Pd₃ZnSc₃ (space group Cmcm) by ML-r2SCAN -> resistivity at 300 K 39 μΩ cm
cadmium metaarsenate (CdAs₂O₆) (space group P3̄1m), at 300 kelvin by ML-r2SCAN -> isotopically pure lattice thermal conductivity 13 W/(m K)
Al₂Mn₃C (space group P4₁32), (110) surface by ML-r2SCAN -> surface energy 1.8 J/m²
WAl₃Ti₃Ta₂C₂N (space group P3̄m1) by ML-r2SCAN -> resistivity at 300 K 27 μΩ cm
amorphous Se-Sb-Ge (24 at.% Sb and 14 at.% Ge, balance Se) by ML-r2SCAN (remark: a learned potential made the glass) -> static dielectric constant 16
AuW₄Ta₃ (space group Pmmm) by ML-r2SCAN -> formation energy 0.0 eV per atom
TaCoRa₂O₆ (space group Fm3̄m), (110) surface, from the bulk band edges by ML-HSE06 -> ionization potential 7.2 eV
PdGeSe (space group Pca2₁), paired Ge-on-Se and Se-on-Ge antisites, charge: 0 by ML-r2SCAN -> energy to exchange two nearby atoms 1.3 eV